These calculated values have been blurred a little, so none is exact

alpha-Al2O3 in R-3c, C on Al's site next to Ga on Al's site; approximate HSE06 hybrid DFT (remark: C_Al–Ga_Al(-1) has rearranged away from the named sites); transition level above valence band (+1/-1) 4.64 eV